At the ML-DFT-r2SCAN level, chromium aluminum antimonide (Cr2AlSb) (space group I4/mmm) shows a predicted bandgap energy of 0.00 eV. At the ML-DFT-r2SCAN level, BaMg7Sn3Pt6W3 (space group P-4m2) shows a predicted bandgap energy of 0.00 eV. At the ML-DFT-r2SCAN level, zirconium niobium carbide (Zr5NbC4) (space group C2/m) shows a predicted bandgap energy of 0.00 eV. According to ML-r2SCAN+rVV10, C6H14CuSb4O12 (space group P-1) has a predicted bandgap energy of 1.80 eV. According to ML-DFT-r2SCAN, nickel copper tin arsenide (Ni7Cu4Sn3As5) (space group Amm2) has a predicted bandgap energy of 0.00 eV. At the ML-r2SCAN+rVV10 level, Bi8ZrAs7Te24 (space group P1) shows a predicted bandgap energy of 0.03 eV. At the ML-DFT-r2SCAN level, the Cs-Hg-Cu compound Cs2HgCu (space group I-42d) shows a predicted bandgap energy of 0.00 eV. According to ML-DFT-r2SCAN, the Pd-Au-Ga compound PdAuGa (space group P-62m) has a predicted bandgap energy of 0.00 eV.